The numbers that follow are not calculations or measurements: all are machine-learned estimates of what the specified method would give. Some random noise has been added.

For As on C's site next to S on C's site in 3C-SiC (F-43m), the E_b for neutral defects (positive = bound) at the ML-predicted HSE06 level of theory is 0.70 eV.
We consider the As_{O}-Coᵢ complex in cubic MgO (magnesium monoxide) (Fm-3m), for which the ML-predicted HSE06 complex binding energy (positive means attraction) for neutral defects is 5.52 eV.
This section concerns substitutional B on the Zn site paired with a Ga vacancy in InGaZnO4 (P2/m, long-range-ordered alloy), whose Eb (positive if bound) for neutral pair from neutral constituents in ML-predicted HSE06 is 2.8 eV.
ML-predicted HSE06 binding energy for neutral pair from neutral constituents (positive means attraction) for a pair made of a Cu-on-Ce substitution and an Ag interstitial in ceria (CeO<sub>2</sub>): 3.70 eV.
At the ML-predicted HSE06 level, the binding energy of the complex for neutral pair from neutral constituents (positive = bound) for the hafnium-gallium pair (Hfᵢ–Ga_Zn) in cubic ZnTe is 0.52 eV.
Note that the ML-predicted HSE06 binding energy (positive means attraction) for neutral defects for the Zr_i-Bi_B associate in zinc-blende BAs is about -0.27 eV.
In ML-predicted HSE06, the binding energy (positive if they attract) (between neutral defects) associated with C on Al's site next to interstitial vanadium in theta-Al2O3 (C2/m) is 5.0 eV.
The pair binding energy for neutral pair from neutral constituents (> 0 is attractive) for a defect pair of substitutional hydrogen on the oxygen site and copper at an interstitial site in alpha-Al₂O₃ (R-3c), according to ML-predicted HSE06, is 4.0 eV.
